Learned estimates of DFT results for materials that may not exist

With ML-DFT-r2SCAN, we obtain for orthorhombic Mg₆HgGa [Pmm2, orthorhombic] a bulk modulus B of 47.4 GPa. Calculations on the tin selenide (100) (Pnma)/cubic magnesium selenide (100) heterointerface with ML-r²SCAN+rVV10 with HSE06 band edges yield a VBO (SnSe relative to MgSe) of 0.73 eV. With ML-DFT-r2SCAN, we obtain for rhombohedral Cd₂C₃O₈(0001) [R3̄m, rhombohedral] an ionization potential (IP) of 6.22 eV. With ML-r²SCAN with HSE06 band edges, we obtain for oxygen on the arsenic site in tetragonal ordered BeGe₀.₅Si₀.₅As₂ [I4̄, tetragonal] (remark: further charges may be stable) a (1+/0) level relative to the valence band maximum of 0.19 eV. With ML-r²SCAN with HSE06 band edges, we obtain for a magnesium-on-mercury antisite in orthorhombic Mg₂HgSe₂S [Cmc2₁, orthorhombic] (remark: further charges may be stable) a (1+/0) level relative to the valence band maximum of 0.04 eV. Calculations on monoclinic Sc₂Hf₂O₇ [P2₁, monoclinic] with ML-DFT-r2SCAN (remark: without LO-TO splitting) yield an ω_max(Γ) of 776 cm-1. Calculations on monoclinic ZrIr(101) [P2₁/m, monoclinic] with ML-r²SCAN+rVV10 yield a vacuum work function of 3.81 eV. Calculations on the (001) surface of Bi2ScCrO6 [P21/c] with ML-r²SCAN+U+rVV10 yield an ionization potential (IP) of 4.66 eV.